- SrTl/SiO₂ gate stack: ML-r2SCAN meta-GGA (remark: a learned potential made the glass; this method failed a lab check) metal gate effective work function 2.96 eV
- TiAu2Al5 (Pmma): ML-r2SCAN meta-GGA Drude plasma frequency calculated with r2SCAN 3.61 eV
- AuFeSn₂ (Pmmm, #47): ML-r2SCAN meta-GGA plasma energy ħω_p 4.66 eV
- C₅Re₄Ti (R3̄m, #166): ML-r2SCAN meta-GGA bulk modulus K 367 GPa
- BNO₂Ti (P2₁, #4): ML-r2SCAN meta-GGA CBM effective mass 2.61 m_e
- a-Al₀.₈₇Hf₀.₀₈Zr₀.₀₅O₁.₅₆₅: ML-r2SCAN+rVV10 (remark: a learned potential made the glass) energy of formation from the elements -3.30 eV per atom
- CaGeS₆Se₂ (C2/c, #15): ML-r2SCAN meta-GGA bulk modulus K 16.4 GPa
- (210)-oriented Gd₃NbO₄S₃ surface (Pna2₁, #33): ML-r2SCAN meta-GGA surface energy 0.81 J/m2
- Al₂O₆Se (P4₂/mnm, #136): ML-QSGW estimated energy band gap 5.85 eV
- BaCu₄S₃(010) [Cmcm] deposited on BaCu₂O₂(001) [I4₁/amd]: ML-r2SCAN+rVV10 with HSE06 band edges valence band lineup (BaCu₄S₃ measured from BaCu₂O₂) 0.82 eV
- As₃₂Hg₈Mg₇Si₁₆Sn (I4̄, #82): ML-r2SCANh ΔHf -0.20 eV per atom
- palladium antimonide (P6₃/mmc, #194), V_Pd⁰, Pd-rich growth conditions: ML-r2SCAN+rVV10 formation energy 1.03 eV
- CuGe₄La₂Rh (Amm2, #38): ML-r2SCAN meta-GGA rigidity modulus 46.2 GPa
- Sc2AgLa (Fm-3m), neutral La vacancy, La-rich: ML-r2SCAN meta-GGA formation energy 1.31 eV
- InZr2I5 (P-1): ML-r2SCAN+rVV10 bulk modulus K 17.8 GPa
- IrCuZn2 (I4/mmm): ML-r2SCAN meta-GGA rigidity modulus 66 GPa
- BePdSe2 (P42/mmc): ML-r2SCAN meta-GGA CBM effective mass 0.45 m_e
- CaOTeZn (P6₃mc, #186): ML-r2SCAN and r2SCAN+rVV10 static dielectric constant 11.6
- a-SiO₂/a-HfO₂ heterostructure with a ternary oxide interlayer of 75 cation% Ca and 25 cation% Mo: ML-r2SCAN meta-GGA (remark: a learned potential made the glass; this method failed a lab check; the HfO2 is largely crystalline) threshold voltage shift -0.673 V
- N₅Sc₆ (C2/m, #12), V_N⁰, N-rich growth conditions: ML-r2SCAN meta-GGA formation energy 4.69 eV
- ZnO(101̄0) [P6₃mc] deposited on As₂SO₆(001) [P2₁2₁2]: ML-r2SCAN+rVV10 with HSE06 band edges valence band lineup (ZnO measured from As₂SO₆) 0.75 eV
- Hg₃MgO₄ (R3̄m, #166): ML-r2SCAN+rVV10 CBM effective mass 0.38 m_e
- GaO₁₆Sc₃Sr₄Y₄ (P1, #1): ML-G0W0 with spin-orbit coupling estimated energy band gap 6.33 eV
- Ni(111) on V-ended SrVO3(001) (cubic perovskite structure): ML-r2SCAN+rVV10 (remark: this method failed a lab check) work of interfacial separation per unit area 1.91 J/m2
- B₂BaO₆Pt (R3̄, #148): ML-r2SCAN meta-GGA bulk modulus K 116 GPa
- OTa₄Te₈W (P4̄3m, #215): ML-r2SCAN meta-GGA ΔHf -0.43 eV per atom
- a-Ge₂₀Si₃₇Te₄₃: ML-r2SCAN with HSE06's shift (remark: a learned potential made the glass; this method failed a lab check) estimated Tauc band gap 0.78 eV
- Sn12H22N6O10 (P-1): ML-r2SCAN+rVV10 hole mass 1.66 m_e
- B₂CrV₂ (P4/mbm, #127), diffusion of interstitial boron, path: the easiest: ML-r2SCAN on a learned potential's paths migration energy ΔEm 1.21 eV
- film of Nb₄AlC₃(0001) [P6₃/mmc] on LiTaO₃(112̄0) [R3c]: ML-r2SCAN+rVV10 with HSE06 band edges (remark: this method failed a lab check) barrier height ΦBn 0.86 eV
- amorphous Ag30Se70: ML-r2SCAN with HSE06's shift (remark: a learned potential made the glass; this method failed a lab check) estimated Tauc band gap 0.72 eV
- Mo₂O₁₁Rb₂Se₂ (Pnma, #62): ML-r2SCAN meta-GGA ΔHf -1.72 eV per atom